Machine-learning estimates (not calculations).

- CaV$_2$O$_4$ [R3m, No. 160], paired Ca-on-V and V-on-Ca antisites, charge: 0: ML-r²SCAN+U energy to exchange two nearby atoms 1.66 eV
- Ca$_2$GaSi$_3$ [Imm2, No. 44], paired Ca-on-Ga and Ga-on-Ca antisites, charge: 0: ML-r²SCAN energy to exchange two nearby atoms 2.49 eV
- strontium metatantalate (SrTa$_2$O$_6$) [Pbam, No. 55], paired Sr-on-Ta and Ta-on-Sr antisites, charge: 0: ML-r²SCAN energy to exchange two nearby atoms 5.35 eV
- Sr$_2$ZnCoO$_4$ [Cmc2$_1$, No. 36], paired Zn-on-Co and Co-on-Zn antisites, charge: 0: ML-r²SCAN energy to exchange two nearby atoms 0.29 eV
- La12Fe5Co2Rh2 [Fdd2], Fe and La on each other's sites, charge: 0: ML-r²SCAN+rVV10 energy to exchange two nearby atoms 2.35 eV
- V$_3$MoO$_6$ [R$\bar{3}$, No. 148], paired Mo-on-V and V-on-Mo antisites, charge: 0: ML-r²SCAN+U energy to exchange two nearby atoms 0.24 eV
- Co$_5$Ga [Cmmm, No. 65], paired Co-on-Ga and Ga-on-Co antisites, charge: 0: ML-r²SCAN energy to exchange two nearby atoms -0.04 eV
- CaNiSn [Pnma], Ni and Sn on each other's sites, charge: 0: ML-r²SCAN energy to exchange two nearby atoms 1.85 eV
- K$_3$AgO$_2$ [Ibam, No. 72], paired K-on-Ag and Ag-on-K antisites, charge: 0: ML-r²SCAN energy to exchange two nearby atoms 1.30 eV
- V$_5$W$_5$Cr$_2$ [C2/m, No. 12], paired W-on-V and V-on-W antisites, charge: 0: ML-r²SCAN energy to exchange two nearby atoms -0.04 eV
- Ca2Mg [I4/mmm], Ca and Mg on each other's sites, charge: 0: ML-r²SCAN energy to exchange two nearby atoms 0.72 eV
- bismuth(III) arsenate (BiAsO$_4$) [P$\bar{1}$, No. 2], paired Bi-on-As and As-on-Bi antisites, charge: 0: ML-r²SCAN energy to exchange two nearby atoms 2.88 eV